All results below come from a machine-learned surrogate that estimates what the named method would give; none is a calculation or measurement. Some random noise has been added.

As for Pd(001) on lithiophosphate-type Li3PO4(010) with B at 3.4 atoms per nm² where the two meet (remark: this method failed a lab check: a work of adhesion's change between two substrates), the interfacial work of separation with ML-estimated r2SCAN+rVV10 comes out at about 0.8 J/m2.
The interfacial segregation energy obtained with ML-estimated r2SCAN for the Be/Ge(111) heterointerface hosting substitutional C on the Ge site (remark: an idealized interface) is -0.5 eV.
At the ML-estimated HSE06 level, the pair binding energy for F occupying one Ge site in the first coordination shell of F substituting for Ge in germanium (remark: all defects neutral) is 2.2 eV.
For a single Ta interstitial trapped by the vacancy-centred BiV cluster in silicon, the neutral-interstitial binding energy at the ML-estimated HSE06 level of theory is about 2.75 eV.
This section concerns an extra Ti atom between lattice sites at the interface between Pd2Ge and Si(111) (remark: an idealized interface), whose segregation energy in ML-estimated r2SCAN is -1.1 eV.
Q: What is the ML-estimated r2SCAN+rVV10 interfacial work of separation (both surfaces relaxed, impurity retained by the one that binds it more strongly) for a layer of Au(111) on a substrate of AlF3(01-12) (rhombohedral trifluoride structure) with Cl at an areal density of 12.5 nm^-2 sandwiched between them (remark: this method failed a lab check: a work of adhesion's change between two substrates)? A: about 0.39 J/m2.
The entry for a pair of adjacent defects in zinc-blende InP comprising Ta substituting for In and one N atom in an interstitial position (remark: all defects neutral) records the ML-estimated HSE06 defect-defect binding energy as 2.86 eV.
Going by ML-estimated r2SCAN, the best-site segregation energy for TiRu on Si(001) with an interstitial Fe atom at the interface (remark: an idealized interface) should be about -2.5 eV.
In this work, the full dissociation energy (cost of separating the cluster into a vacancy and individual dopants, all neutral) for the vacancy-dopant cluster Mg2V in silicon at the ML-estimated HSE06 level is about 4.59 eV.
The work of adhesion (energy per area to part the interface into relaxed surfaces, leaving the impurity where the energy is lower) that ML-estimated r2SCAN+rVV10 assigns to the Cd(0001)/molybdenum disilicide-type MoSi2(110) interface with N at a coverage of 0.57 ML (remark: this method has passed no lab check, and failed one on pairs that react) is 1.1 J/m².
The entry for Pt3Si (cementite type) on Ge(111) with Be on the Ge sublattice at the interface (remark: an idealized interface) records the ML-estimated r2SCAN energy of segregation (dopant at the optimal interface site minus dopant in the semiconductor) as -0.64 eV.
For a system consisting of the Nb_i defect at the Hf2Ga/SiGe(001) interface (remark: an idealized interface), the ML-estimated r2SCAN interfacial segregation energy is -3.01 eV.
As for the vacancy-dopant cluster SnB3V in germanium, the cluster binding energy (isolated neutral vacancy and dopants minus the neutral cluster) with ML-estimated HSE06 comes out at 0.71 eV.
In the case of the H-on-P substitution and an interstitial W atom on neighbouring sites in GaP, the complex binding energy (sum of the two neutral formation energies minus that of the neutral pair) from ML-estimated HSE06 is 2.7 eV.
If you need the defect-defect binding energy for an extra Ru atom between lattice sites adjacent to a single Mo interstitial in Ge (remark: all defects neutral), ML-estimated HSE06 gives 0.9 eV.
Modelling a film of CuPd(110) on PbF2(111) (fluorite structure) with 13.3 atoms/nm² of Cl at the interface (remark: this method failed a lab check: a work of adhesion's change between two substrates) with ML-estimated r2SCAN+rVV10, one finds that the film-substrate work of separation (including relaxation, with the impurity remaining on the surface where it is more stable) is 0.4 J/m2.
Question: For a layer of Au(111) on a substrate of Ta-ended ε-Fe2N-type Ta2N(0001) with O at an areal density of 12.4 nm^-2 sandwiched between them (remark: not checked against measurements), what is the film-substrate work of separation (including relaxation, with the impurity remaining on the surface where it is more stable) in ML-estimated r2SCAN? Answer: 0.1 J/m2.
